Estimates for ideal, clean interfaces

With ML-estimated r2SCAN+rVV10, we obtain for ZrSi (111) [Cmcm] deposited on Zr3AlN (021) [Cmcm] an interfacial work of separation of 3.1 J/m^2. Calculations on Pr (0001) [P63/mmc] deposited on Ca2SnO4 (101) [Pbam] with ML-estimated r2SCAN+rVV10 (remark: this method failed a lab check: work of separation) yield an interfacial work of separation of 1.8 J/m^2.